Machine-learning estimates, not calculations

ML-HSE06 predicts that Si on O's site next to Sr on Hf's site in monoclinic HfO2 (P21/c) has a binding energy (positive if they attract) (Si_O(+6) + Sr_Hf(-2) → Si_O–Sr_Hf(+4)) of 3.59 eV.
estimated r2SCAN gives migration of the Zn_Si–V_Si pair in 3C-carborundum (F-43m) (q = +1) a migration barrier of 4.66 eV.